Output of a DFT surrogate for real and hypothetical materials (not simulated directly).

Formula & Space group & Theory & Result \\
\hline
hexagonal RhV$_{5}$Ge$_{3}$ (10$\bar{1}$0) surface & P6$_{3}$/mcm, no. 193 & ML-r²SCAN & work function 4.7 eV \\
monoclinic InMg$_{2}$LiS$_{4}$ (001) surface & P2/m, no. 10 & ML-r2SCAN+rVV10 & ionization potential 5.5 eV \\